Estimates, from a fitted model

# ML-estimated refractive index; ML-estimated Hill shear modulus [gigapascals]; ML-estimated thermal conductivity [W/(m K)]
CsCrH10C7O16 1.56 10.4 1.8
Cd0.24Pb0.76F2 1.74 23.8 0.8
V2PdO6 (Pmna) 2.47 32.7 7.1
La4GdY3O12 2.01 65 2.2
CsAlHfO4 1.74 39.0 2.1
Cs4CoI2Br12 (R-3m, rhombohedral) 2.04 6.1 0.37
C2MgS2O14H12 (P21/c, monoclinic) 1.49 13.8 1.4
FeHCl2 1.76 10.7 1.9
KBrCl2 1.70 5.1 0.70
Cs3Bi0.4In0.6Cl6 1.66 6.6 0.32
RbNaO 1.73 15.6 1.7
Sm7F12S2 1.93 39.2 2.1
Cs2Al2Bi2O7 1.86 22.0 1.2
Li2H2Te0.97Se0.03O5 (P21, monoclinic) 1.65 27.3 2.0
K2Ba0.01Ca0.99C2O6 1.57 23.9 1.9
K1.85Rb0.15Ca2S3O12 1.52 19.5 1.5
Pr3As5O12 2.00 31.8 2.2
KAlTe2O8 (P321) 1.75 38.4 3.2
Rb2Sr2Cr3O12 1.83 16.9 1.6
K2Cd1.88Pb0.12Se3O12 1.66 18.3 1.6
Cs7In2Pt2Cl21 1.74 6.7 0.52
BeH2SO5 1.53 26.0 2.8
AlGe2HO6 1.70 51 5.4
GeO6Ta2 2.40 70 2.7
LiScGe2O6 1.79 53 5.4
Cd2O5Tb2 2.05 46.0 2.6
Gd2Ta3RhO12 2.24 74 2.2
KYO2 1.81 55 6.6
Mg3MoO6 2.05 73 4.6
CaHo3Sc2TaO11 2.05 84 1.6
ZnN 2.74 67 8
In1.5Al0.5S3 2.49 23.4 1.2